Learned estimates of DFT results (not simulated directly):

compound  space group  method  hole effective mass [m0]
Ba6P3H2Cl  Pnma  ML-r2SCAN+rVV10  3.20
Cd4AsNCl2  R-3m  ML-r2SCAN meta-GGA  1.14
RbNaThO3  P2_1/m  ML-r2SCAN meta-GGA  5.6
C16H15NO2  P-1  ML-r2SCAN+rVV10  9.2
YAg2Ge4S8F  P2_1/m  ML-r2SCAN meta-GGA  1.24
CsCa2ReSb4  Pmn21  ML-r2SCAN meta-GGA  1.16
KInThCl6  P-62c  ML-r2SCAN+rVV10  3.4
HgP2  P21/c  ML-r2SCAN+rVV10  0.302
Rb3AuPb4  Pmmn  ML-r2SCAN meta-GGA  0.42
ordered K0.75Na0.25Cl  Cmmm  ML-r2SCAN+rVV10  3.6
Na3CeBi2Se6  C2/m  ML-r2SCAN+rVV10  30.9
AgBiSiO4  Imma  ML-r2SCAN+rVV10  2.71